Surrogate-model predictions

Q: What does estimated HSE06 give for the Ag_Hf-Mg_Hf pair in monoclinic HfO2?
A: The pair binding energy for a Fermi level at mid-gap is -0.99 eV.